Approximate values: calculated results with some random noise added.

The value we adopt for the approximate r2SCAN binding energy (positive if they attract) (Ca_Al(-1) + Hf_Al(0) → Ca_Al–Hf_Al(-1)) of substitutional calcium on the aluminum site adjacent to substitutional hafnium on the aluminum site in alpha-Al2O3 (R-3c, rhombohedral) is about 0.36 eV.
Using approximate HSE06, we find that the binding energy (positive if they attract) (Ga_Si(-1) + P_Si(+1) → Ga_Si–P_Si(0)) for substitutional gallium on the silicon site adjacent to substitutional phosphorus on the silicon site in 4H-SiC (P63mc, hexagonal) is about 0.36 eV.
Note that the approximate r2SCAN+rVV10 with HSE06 band edges valence offset (film less substrate) for the rhombohedral Ga2O3 (01-12)/monoclinic AlGa3N4 (010) [wurtzite (11-20)] interface is about -1.2 eV.
Approximate r2SCAN+rVV10 with HSE06 band edges predicts the hole barrier from the lower sheet into the upper for monolayer WS2 stacked on monolayer MoTe2 (remark: this method failed a lab check: barrier for holes) to be 0.8 eV.
When substitutional germanium on the yttrium site adjacent to a vacancy on the yttrium sublattice in cubic Y2O3 is treated with approximate HSE06, the binding energy (positive if they attract) (Fermi level at mid-gap) is about 0.7 eV.
For migration of the hydrogen interstitial in YF3 (Pnma, orthorhombic, orthorhombic, 1+ charge state), approximate r2SCAN gives the upper bound on the migration barrier (in all three dimensions) as about 0.5 eV.
The approximate HSE06 + SOC number for the electron barrier from the first layer into the second of Cd0.0625Mg0.9375S/Hg0.5Zn0.5S on GaAs(110) is about -1.69 eV.
When the LaAlO3/SrGeO3 heterojunction, (001) orientation, at the in-plane lattice constant of LaAlO3 is treated with approximate dielectric-dependent hybrid + SOC, the hole barrier from the first layer into the second is -0.1 eV.
[approximate HSE06] The binding energy (positive if they attract) (between neutral defects) for substitutional germanium on the gallium site adjacent to substitutional germanium on the gallium site in beta-Ga2O3 is -0.35 eV.
